Machine-learning estimates, not calculations

{"compound": "cubic MgAu (111)/Nowotny–Juza LiZnP (110)", "method": "estimated r²SCAN+rVV10", "remark": "this method failed a lab check: work of separation", "ideal work of separation (W_sep) [J/m2]": 1.3}
{"compound": "ScPO4 (100)/Os (0001) interface", "method": "estimated r²SCAN+rVV10", "remark": "this method failed a lab check: a work of adhesion's change between two substrates", "separation work [J/m2]": 0.7}
{"compound": "Im-3m W(110) on Im-3m Mo(100)", "method": "estimated r²SCAN+rVV10", "ideal work of separation (W_sep) [J/m2]": 5.7}
{"compound": "WC-terminated W2C (110)/Au (001) interface", "method": "estimated r²SCAN+rVV10", "remark": "this method has passed no lab check, and failed one on pairs that react", "separation work [J/m2]": 3.1}
{"compound": "Bi2O3 (−101)/Au (111) interface", "method": "estimated r²SCAN+rVV10", "remark": "this method failed a lab check: a work of adhesion's change between two substrates", "separation work [J/m2]": 0.8}
{"compound": "Ccce AuSn4(010) on Fm-3m Ac(100)", "method": "estimated r²SCAN+rVV10", "ideal work of separation (W_sep) [J/m2]": 2.4}
{"compound": "orthorhombic NbB (010)/cubic AlP (110)", "method": "estimated r²SCAN+rVV10", "remark": "this method failed a lab check: work of separation", "ideal work of separation (W_sep) [J/m2]": 2.9}
{"compound": "face-centered cubic Pd (111)/tetragonal YB4 (100)", "method": "estimated r²SCAN+rVV10", "ideal work of separation (W_sep) [J/m2]": 3.6}